Rough figures, taken from calculations and perturbed at random

With approximate HSE06, we obtain for Cl on C's site next to Sc on Si's site in 4H-SiC a transition level above valence band (-1/-2) of 3.46 eV. Calculations on Li on the Zn sublattice next to one Sn atom in place of a host Ga atom in crystalline InGaZnO4, with Ga and Zn ordered in rows with approximate HSE06 yield a ε(+1/0) above the valence band maximum of -0.1 eV. Calculations on H at an interstitial site next to P occupying one Si site in hafnon (HfSiO4) with approximate HSE06 (remark: some electrons of P_Si–H_i(-4) may be the host's own) yield a E(-2/-4) − E_VBM of 6.76 eV. Calculations on the 1NN complex of substitutional Hf on the Si site with P on the Si sublattice in α-quartz SiO2 in P3221 with approximate HSE06 (remark: Hf_Si–P_Si(-1) has rearranged away from the named sites; the host may rearrange around Hf_Si–P_Si(-1)) yield a transition level above valence band (+1/-1) of 5.51 eV. With approximate HSE06, we obtain for Zn in place of one Al atom beside a Ga atom occupying an Al site in wurtzite AlN a location of ε(+1/0) above the valence band edge of 0.12 eV. Calculations on Nb occupying one Hf site with a vacancy left by a missing O atom as its nearest neighbour in monoclinic HfO2 with approximate HSE06 yield a transition level above valence band (0/-1) of 4.69 eV. Calculations on fluorine substituting for oxygen paired with phosphorus at a silicon site in ZrSiO4 in I41/amd with approximate HSE06 yield a transition level above valence band (+2/0) of 3.99 eV. With approximate HSE06, we obtain for Na on Mg's site next to a vacancy of Mg in rock-salt MgO a transition level above valence band (-2/-3) of 1.8 eV. With approximate HSE06, we obtain for N on Ge's site next to interstitial H in diamond-cubic Ge in Fd-3m (remark: N_Ge–H_i(-1) may not be converged) a ε(0/-1) referenced to the valence band edge of 1.11 eV. Calculations on a complex of the Al_Ga substitutional defect and Zn occupying one Ga site at nearest-neighbour separation in monoclinic Ga2O3 with approximate HSE06 yield a position of the +1/0 level above the VBM of 0.63 eV. Calculations on the C-on-O substitution immediately neighbouring the Cl-on-O substitution in monoclinic ZrO2 with approximate HSE06 (remark: a level of C_O–Cl_O may be missing) yield an energy of the -1/-2 transition above the valence band top of 5.22 eV. With approximate HSE06, we obtain for a complex of sulfur replacing a silicon atom and a carbon interstitial in diamond cubic Si in Fd-3m (remark: S_Si–C_i(0) can rearrange into a lower defect; S_Si–C_i(0) has rearranged away from the named sites; S_Si–C_i can rearrange into a lower defect) a transition level above valence band (+1/0) of 0.16 eV. Calculations on substitutional Al on the Ga site and a single Cd atom replacing Ga side by side in wurtzite GaN with approximate HSE06 yield a transition level above valence band (0/-1) of 0.48 eV. Calculations on a Si_As substitution beside Be at a B site in cubic BAs in F-43m with approximate HSE06 yield an energy of the 0/-1 transition above the valence band top of 0.69 eV. With approximate HSE06, we obtain for Si in place of one Sc atom paired with a missing O atom in cubic Sc2O3 in Ia-3 a ε(+1/-1) referenced to the valence band edge of 4.62 eV. With approximate HSE06, we obtain for N substituting for O next to N in place of one O atom in corundum (Al2O3) (remark: N_O–N_O(+4) may not be converged; the host may rearrange around N_O–N_O(+3); the host may rearrange around N_O–N_O(+4)) a transition level above valence band (+4/+3) of 0.61 eV. With approximate HSE06, we obtain for Sr substituting for Hf paired with W substituting for Hf in Hf0.5Zr0.5O2 in hafnia's polar orthorhombic form, with Hf and Zr in alternate (001) planes (remark: the host may rearrange around Sr_Hf–W_Hf(+2)) a location of ε(+2/0) above the valence band edge of 0.71 eV. With approximate HSE06, we obtain for the C_P-Mg_In pair in zinc-blende InP in F-43m (remark: the host may rearrange around C_P–Mg_In(+2)) a ε(+2/-1) referenced to the valence band edge of 0.02 eV. Calculations on Al on Y's site next to interstitial O in cubic Y2O3 with approximate HSE06 yield a +2/0 thermodynamic level (from VBM) of 1.02 eV. With approximate HSE06, we obtain for Mg on Ti's site next to Mg on Ti's site in tetragonal SrTiO3 (remark: sensitive to the host's soft mode; the perfect host can distort, which the reference lacks; the host may rearrange around Mg_Ti–Mg_Ti(-2)) a thermodynamic -2/-4 level above the valence band of 1.05 eV. With approximate HSE06, we obtain for La at a Ca site paired with substitutional Y on the Ca sublattice in CaF2 in Fm-3m (remark: the host may rearrange around La_Ca–Y_Ca(0)) a +1/0 level relative to the VBM of 7.94 eV. With approximate HSE06, we obtain for a complex of a vacant O site and Sb occupying one Ge site at nearest-neighbour separation in rutile GeO2 a ε(+3/+1) referenced to the valence band edge of 0.93 eV. Calculations on nitrogen at an oxygen site paired with a missing oxygen atom in hexagonal La2O3 with approximate HSE06 (remark: a level of N_O–v_O may be missing) yield a thermodynamic charge transition level (-1/-2) from the valence band of 4.98 eV. With approximate HSE06, we obtain for the Cu_Ga-Mg_Ga pair in zinc-blende GaAs a -2/-3 ionization level above the VBM of 0.58 eV. Calculations on a vacancy on the antimony site in zinc-blende GaSb in F-43m with approximate HSE06 (remark: v_Sb(-1) can rearrange into a lower defect; v_Sb can rearrange into a lower defect) yield a transition level for +1/-1 relative to the VBM of 0.11 eV. With approximate HSE06, we obtain for C substituting for B adjacent to a vacant B site in bulk hexagonal BN a 0/-1 ionization level above the VBM of 3.03 eV.